Crystal & Symmetry & Functional & Single-crystal elastic constant C66 [GPa] \\
\hline
tetragonal W$_2$SiNi & P4mm, no. 99 & ML-r2SCAN & 170.4 \\
orthorhombic CsPSeS$_2$ & Immm, no. 71 & ML-r2SCAN+rVV10 & 4.8 \\
orthorhombic Na$_9$Li$_3$Ir$_4$Cl$_{24}$ & Pnma, no. 62 & ML-r2SCAN & 12.7 \\
orthorhombic Tl$_3$Cu$_6$CSe$_{10}$ & Immm, no. 71 & ML-r2SCAN & 15.1 \\
orthorhombic CaSi$_2$Zn$_2$ & Pca2$_1$, no. 29 & ML-r2SCAN & 38.4 \\
tetragonal Ba$_5$NaPr$_4$InCu$_4$ & P4/mmm, no. 123 & ML-r2SCAN & 13.3 \\
triclinic CuH$_5$C$_7$N$_5$O$_3$ & P$\bar{1}$, no. 2 & ML-r2SCAN+rVV10 & 9.9 \\
NbPd2Pt9 & P4222 & ML-r2SCAN & 101.9 \\